# Estimates from a network trained on simulations for real and hypothetical materials (not first-principles results)

Formula  Space group  Functional  Frequency of the strongest IR mode [cm⁻¹]
monoclinic magnesium titanium sulfide MgTi2S5  C2/c, #15  ML-r2SCAN meta-GGA  180
BaNiAg2S2F2  P4mm  ML-r2SCAN meta-GGA  210